Estimates, from a fitted model

# ML-estimated formation enthalpy [eV/atom]; ML-estimated bulk modulus [GPa]; ML-estimated Debye temperature [K]; ML-estimated thermal conductivity [W/(m K)]; ML-estimated atomic volume [Å^3]
Mo2O -0.75 271 398 17.6 12.32
CaGaRh4 -0.42 161 326 19.0 16.55
KSe2 -0.73 15.3 165 0.86 31.2
VAl1.78Ag0.22 (space group P6_3/mmc, No. 194) -0.25 125 516 7.6 15.00
AsSeCl -0.42 17.2 166 1.42 26.1
ordered SrTe0.5Se2.5 -1.17 35.1 205 0.80 27.5
Sr2(Ti2O5)(TiO3) -3.40 140 518 3.00 12.35
Sr6PdO8 -2.64 106 408 2.76 15.64
ScTeCl -1.82 28.2 222 3.06 28.2
K5LaCu2O6 -1.79 52 330 1.86 17.88
Ni16S7 -0.36 142 362 9.7 12.44
TeSeO5 -0.94 37.0 281 3.32 14.46
Hg0.06SeZn0.94 -0.81 62 261 4.38 23.0
Hg3In5 -0.06 43.1 101 37.0 24.6
Al0.41Ga1.59O3 -2.50 188 602 9.7 10.20
Fe2Cu 0.09 136 381 57 12.05
FeTe1.85S0.03 -0.19 89 346 2.87 21.1
AlSiMo -0.44 175 591 13.5 14.27
Cd2O6 -0.53 74 315 2.41 12.77
Ba0.58Eu0.001ClI1.419 -1.58 17.1 126 0.54 37.5
Gd3Co0.34Ni1.66 -0.29 53 184 3.97 23.2
MnF4 -2.33 19.3 315 2.69 12.35
NiEu3 -0.17 20.4 139 2.10 34.4
AuAs 0.03 63 161 11.1 20.8
VCoCuO5 -1.67 87 421 2.72 11.40
LiBiTe2 -0.54 30.4 175 0.70 28.9
NaIO2Br2 -0.82 17.0 158 0.62 23.4
Cd0.04Cu0.96BiH4O5.5 -0.94 46.5 316 2.02 10.21
LaMn2 (space group P6_3/mmc, No. 194) -0.03 56 218 3.30 20.3
Na4Ge5Se12 -0.64 19.5 171 1.13 26.9
KY3Pb2F18 -3.30 34.7 253 1.14 14.73
InAuS2 -0.44 58 178 3.53 23.1